A fitted model's guesses for real and hypothetical materials.

When Bi2Sn2Cr5 in C2/m, No. 12 is calculated with ML-DFT (r2SCAN), the colour CIELAB (L*) is 77.0.
When ScSi in Pnma, No. 62 is calculated with ML-DFT (r2SCAN), the resistivity times mean free path along worst axis is 39.2 ×10⁻¹⁶ Ω m².
When a Pt_Ga center in AlGa3P4 in P-43m, No. 215 is calculated with ML-r2SCAN, against HSE06's band edges, the defect's deepest level, from the nearer band edge is 1.07 eV.
When Ru2Cr in C2/m, No. 12 is calculated with ML-DFT (r2SCAN), the elastic constant (C33) is 415 GPa.